## a-Al0.44Si0.34Ta0.22O1.422N0.312
ML-DFT-HSE06 results
remark: a learned potential made the glass
predicted band gap E_g including band-tail states: 3.96 eV

## BaB2S3O13 in Imma
ML-r2SCANh results
high-frequency relative permittivity: 2.41

## interface between copper(001) and β-silicon nitride-structured silicon nitride (10−10)
ML-r2SCAN+rVV10 results
remark: this method failed a lab check
ideal work of separation: 2.07 J/m2

## amorphous Sb55Si36Ga9 oxide
ML-r2SCAN+rVV10 results
remark: a learned potential made the glass
mass density (ρ): 4.39 g/cm³

## Hg0.0625Cd0.9375S/InAs0.125P0.875 on MgS0.375Se0.625(001)
ML-HSE06 with spin–orbit coupling results
remark: this method failed a lab check
barrier height for electrons going from Hg0.0625Cd0.9375S to InAs0.125P0.875: 0.28 eV

## AlSmNd2B3NO9 in R3m
ML-DFT-r2SCAN results
remark: without LO-TO splitting
highest phonon wavenumber at q = 0 (without LO–TO splitting): 1254 cm-1

## (02-21) Mo3In2O12 surface in R-3c
ML-r2SCAN+rVV10 results
ionization potential (IP): 8.05 eV

## Mn7SrN10 in Pc
ML-DFT-r2SCAN results
K_0: 74 GPa